Surrogate-model predictions for materials that may not exist.

formula & symmetry & theory & remark & result \\
\hline
Ca₃Pt₄Cd₈ & No. 225 & ML-r2SCAN & - & reflectivity (650 nm) 68.6 % \\
Au₃Ga₂ & No. 43 & ML-r2SCAN & - & interband ε_2 at 5 eV 4.59 \\
Tl₂Sc₂ZrS₆ & No. 12 & ML-r2SCAN+rVV10 & - & atomization energy per atom 5.08 eV/atom \\
ZrGa2 on Si(111), with segregated Mo & - & ML-r2SCAN with HSE06 band edges & this method failed a lab check & p-type Schottky barrier 0.75 eV \\